Estimates, from a fitted model

For each compound: ML-estimated energy gap [electron volts]; ML-estimated shear modulus [GPa]; ML-estimated atomic volume [Å³]
Ag2SiZnSe4 (Pc): 2.37, 17.4, 23.7
ZnZr2Se4S: 1.24, 26.5, 23.4
RbSiB3O7: 7.32, 45.5, 12.00
Ca0.83Eu0.001MgSi2.169O6: 8.04, 73, 10.90
EuTi0.93Nb0.07O3: 1.47, 97, 12.06
Cu2Li2O3: 1.69, 40.3, 9.93
VS1.8Te0.2: 0.38, 26.9, 18.11
TlSb2O4Cl: 2.93, 19.7, 18.30